Machine-learning estimates, not calculations

Compound & Functional & Remark & Result \\
\hline
hexagonal Nb₂GaC(0001) grown on tetragonal BaCu₂O₂(100) & ML-estimated r²SCAN+rVV10 & this method failed a lab check: work of separation & work per unit area to separate the interface into two free surfaces 2.16 J/m^2 \\
zircon-type HfSiO₄(100) grown on rhombohedral GeTe(112̄0) & ML-estimated r²SCAN+rVV10 & - & work per unit area to separate the interface into two free surfaces 0.66 J/m^2 \\
AlB2-type YbSi₂(112̄0) grown on cubic CdS(111)A & ML-estimated r²SCAN+rVV10 & this method failed a lab check: work of separation & work per unit area to separate the interface into two free surfaces 1.24 J/m^2 \\
β-Ta₂N(101̄0) grown on 413 MAX phase AlTi₄N₃(0001) & ML-estimated r²SCAN+rVV10 & - & work per unit area to separate the interface into two free surfaces 4.49 J/m^2 \\
Sn(100) on top of Ta-terminated ε-Fe2N-type Ta₂N(101̄1) & ML-estimated r²SCAN+rVV10 & this method has passed no lab check, and failed one on pairs that react & reversible work per unit area to separate the interface into two free surfaces 3.18 J/m^2 \\
Pm-3n Nb3Pt(100) on P63/mcm Ti5Si3(10-10) & ML-estimated r²SCAN+rVV10 & - & work per unit area to separate the interface into two free surfaces 4.48 J/m^2 \\
Cmcm Nb2B3(010) on Pn-3m SiC2N4(110) & ML-estimated r²SCAN+rVV10 & this method failed a lab check: work of separation & work per unit area to separate the interface into two free surfaces 1.22 J/m^2 \\
MgCu2-type ZrW₂(111) grown on cubic Si(100) & ML-estimated r²SCAN+rVV10 & this method failed a lab check: work of separation & work per unit area to separate the interface into two free surfaces 4.02 J/m^2 \\
body-centered cubic W(111) grown on tetragonal Zr₅Te₄(110) & ML-estimated r²SCAN+rVV10 & - & work per unit area to separate the interface into two free surfaces 2.19 J/m^2 \\
hexagonal Ru(101̄0) grown on hexagonal WC(101̄1) & ML-estimated r²SCAN+rVV10 & - & work per unit area to separate the interface into two free surfaces 5.45 J/m^2 \\
cubic CuI(110) grown on cubic Rb₂Te(110) & ML-estimated r²SCAN+rVV10 & - & work per unit area to separate the interface into two free surfaces 0.46 J/m^2 \\
tetragonal Nb₅Se₄(110) grown on cubic GeTe(111) & ML-estimated r²SCAN+rVV10 & this method failed a lab check: work of separation & work per unit area to separate the interface into two free surfaces 0.81 J/m^2 \\
cubic SrHg(100) grown on cubic FeSi(100) & ML-estimated r²SCAN+rVV10 & this method failed a lab check: work of separation & work per unit area to separate the interface into two free surfaces 2.14 J/m^2 \\
chalcopyrite AgInTe₂(110) grown on trigonal AgScSe₂(101̄4) & ML-estimated r²SCAN+rVV10 & - & work per unit area to separate the interface into two free surfaces 0.51 J/m^2 \\
cubic FeNi₃(111) grown on tetragonal Pb₂ZrTiO₆(110) [perovskite (100)] & ML-estimated r²SCAN+rVV10 & this method failed a lab check: work of separation & work per unit area to separate the interface into two free surfaces 1.43 J/m^2 \\
L12-ordered CuAu₃(110) grown on rutile-type IrO₂(100) & ML-estimated r²SCAN+rVV10 & - & work per unit area to separate the interface into two free surfaces 1.94 J/m^2 \\
orthorhombic HfSi(210) grown on polar orthorhombic ZrO₂(100) & ML-estimated r²SCAN+rVV10 & this method failed a lab check: work of separation & work per unit area to separate the interface into two free surfaces 1.8 J/m^2 \\
Immm Li2PdO2(011) on Pnma SrCaGe(100) & ML-estimated r²SCAN+rVV10 & - & work per unit area to separate the interface into two free surfaces 1.09 J/m^2 \\
Fm-3m InTe(100) on Im-3m Na(100) & ML-estimated r²SCAN+rVV10 & - & work per unit area to separate the interface into two free surfaces 0.75 J/m^2 \\
cubic YNiBi(110) grown on rhombohedral CsICl₂(011̄2) & ML-estimated r²SCAN+rVV10 & - & work per unit area to separate the interface into two free surfaces 1.63 J/m^2 \\
CsCl-type TiRe(111) grown on hexagonal LaZn₅(101̄0) & ML-estimated r²SCAN+rVV10 & - & work per unit area to separate the interface into two free surfaces 3.94 J/m^2 \\
orthorhombic CrB(010) grown on P-AuBr(001) & ML-estimated r²SCAN+rVV10 & this method failed a lab check: work of separation & work per unit area to separate the interface into two free surfaces 1.09 J/m^2 \\
P3221 SiO2(10-10) on I41/amd LuVO4(110) & ML-estimated r²SCAN+rVV10 & - & work per unit area to separate the interface into two free surfaces 2.05 J/m^2 \\
hexagonal MoC(101̄0) grown on trigonal IrGe₄(101̄1) & ML-estimated r²SCAN+rVV10 & - & work per unit area to separate the interface into two free surfaces 2.35 J/m^2 \\
P6/mmm TaB2(0001) on Pnma BaCO3(100) & ML-estimated r²SCAN+rVV10 & this method failed a lab check: work of separation & work per unit area to separate the interface into two free surfaces 1.26 J/m^2 \\
Hf(0001) on WO3(−101) (monoclinic tungsten trioxide structure) & ML-estimated r²SCAN+rVV10 & this method failed a lab check: a work of adhesion's change between two substrates & reversible work per unit area to separate the interface into two free surfaces 2.36 J/m^2 \\
Fm-3m CdO(100) on P-4m2 HgCdTe2(100) [zincblende (110)] & ML-estimated r²SCAN+rVV10 & - & work per unit area to separate the interface into two free surfaces 0.53 J/m^2 \\
I-42d ZnCN2(100) on Pnnm RuAs2(010) & ML-estimated r²SCAN+rVV10 & - & work per unit area to separate the interface into two free surfaces 0.67 J/m^2 \\
face-centered cubic Pb(100) grown on hexagonal CdSe(101̄0) & ML-estimated r²SCAN+rVV10 & this method failed a lab check: work of separation & work per unit area to separate the interface into two free surfaces 0.49 J/m^2 \\
hexagonal Mg(101̄1) grown on cubic PbSe(100) & ML-estimated r²SCAN+rVV10 & this method failed a lab check: work of separation & work per unit area to separate the interface into two free surfaces 0.99 J/m^2 \\
orthorhombic Ge₂ON₂(010) grown on rhombohedral Ba₃Nb₂O₈(0001) & ML-estimated r²SCAN+rVV10 & - & work per unit area to separate the interface into two free surfaces 1.33 J/m^2 \\
rhombohedral Sb₂Te₃(0001) grown on chalcopyrite CuInTe₂(110) & ML-estimated r²SCAN+rVV10 & - & work per unit area to separate the interface into two free surfaces 0.19 J/m^2 \\